# Learned estimates of DFT results for real and hypothetical materials (not simulated directly)

When rhombohedral Bi2Se3(0001) contacted by cubic Ag(111) is calculated with ML-r²SCAN+rVV10 with HSE06 band edges (remark: this method failed a lab check), the Schottky barrier to the conduction band is -0.97 eV.

We ran ML-r²SCAN+rVV10 with HSE06 band edges on tetragonal In2S3(001) contacted by cubic HfW2(100) (remark: this method failed a lab check) and found that its Schottky barrier to the conduction band is 0.09 eV.

When tetragonal HgCdTe2(001) [zincblende (100)] contacted by rhombohedral Ni3Se2(10-11) is calculated with ML-r²SCAN+rVV10 with HSE06 band edges (remark: this method failed a lab check), the Schottky barrier to the conduction band is -0.08 eV.

We ran ML-r²SCAN+rVV10 with HSE06 band edges on P63/mmc Zn(0001) on I-42d CuPN2(100) (remark: this method failed a lab check) and found that its Schottky barrier to the conduction band is 2.21 eV.